BaCaAg(001) in P2₁/c was studied in ML-r²SCAN, where its mean in-plane tensile surface stress equals 0.21 N/m.
Y₄GeN(110) in Imma was studied in ML-r²SCAN, where its mean in-plane tensile surface stress equals 1.18 N/m.
Within ML-r²SCAN, the (010) surface of Sr2RuOF6 in Cc is found to have a mean in-plane tensile surface stress of 0.32 N/m.
Co₂TiGa(110) in Fm3̄m was studied in ML-r²SCAN, where its mean in-plane tensile surface stress equals 2.30 N/m.